{"formula": "monoclinic AgHf2As", "sg": "P2_1/m", "case": "(10-1)-oriented surface", "xc": "an ML model of the study of adsorption in HSE06+D4 (starting from r²SCAN+rVV10's structures)", "energy change on oxygen adsorption using the HSE06 hybrid functional with Grimme's D4 dispersion [eV]": -1.93}
{"formula": "HfZrAuGa2", "sg": "Imm2", "xc": "ML-r2SCAN", "intraband plasma frequency [eV]": 3.49}
{"formula": "amorphous Zr0.56B0.26Nb0.12Ta0.06 alloy", "xc": "ML-r2SCAN", "remark": "a learned potential made the glass", "ρ [g/cc]": 7.04}
{"formula": "monoclinic AgBaBSe3", "sg": "P2_1/m", "case": "Gd substituting for Ag, at the chemical potential limit most favorable to the defect", "xc": "ML-r²SCAN+rVV10 with HSE06 band edges", "remark": "further charges may be stable", "defect formation enthalpy with the Fermi energy at midgap [eV]": 3.30}
{"formula": "NiSi2(111)/ML PtSe2", "xc": "ML-r²SCAN+rVV10 with HSE06 band edges", "remark": "this method failed a lab check", "Schottky barrier to the conduction band [eV]": 0.81}
{"formula": "orthorhombic KAs3H8", "sg": "C222_1", "xc": "ML-r²SCAN+rVV10", "effective mass of holes [m_0]": 1.39}
{"formula": "amorphous Sn45Zn24Al17P14 oxide", "xc": "ML-r²SCAN+rVV10", "remark": "a learned potential made the glass", "E-modulus [GPa]": 110}
{"formula": "amorphous Al0.5As0.5O1.71N0.19 on GaN", "xc": "ML-r²SCAN with hybrid band edges", "remark": "a learned potential made the glass; this method failed a lab check", "ΔEc (Al0.5As0.5O1.71N0.19 minus GaN) [eV]": 2.09}
{"formula": "Zr2Ni/α-Ga2O3(0001) stack", "xc": "ML-r2SCAN", "interfacial energy γ [J/m²]": -4.91}
{"formula": "monoclinic Ga4Nd3GdO12", "sg": "Pm", "xc": "ML-r2SCAN", "κL (avg., isotopically pure, 300 K, r2SCAN-BTE) [W/m·K]": 6.2}
{"formula": "a-Te0.44Se0.42Ga0.14", "xc": "ML-r²SCAN+rVV10", "remark": "a learned potential made the glass", "E-modulus [GPa]": 20.6}
{"formula": "a-Se0.52Mg0.26Sb0.14Te0.08", "xc": "ML-r²SCAN+rVV10", "remark": "a learned potential made the glass", "ΔEf [eV per atom]": -0.67}
{"formula": "KF(100)/InN(10-10) junction", "xc": "ML-r²SCAN+rVV10 with HSE06 band edges", "valence band offset (KF relative to InN) [eV]": -4.34}
{"formula": "amorphous As8Ge17Sb6Te69", "xc": "ML-r2SCAN", "remark": "a learned potential made the glass", "εs": 29.9}
{"formula": "hexagonal WMoZr3Ba2O14", "sg": "P6_3/mmc", "xc": "ML-HSE06 with spin-orbit coupling where it matters, over all directions", "electron effective mass m* [m_0]": 2.30}
{"formula": "monoclinic Pu2CdK3O9", "sg": "Cm", "case": "Cd-on-Pu antisite", "xc": "ML-r²SCAN with HSE06 band edges", "remark": "further charges may be stable", "(+/0) charge transition level above the VBM [eV]": 0.78}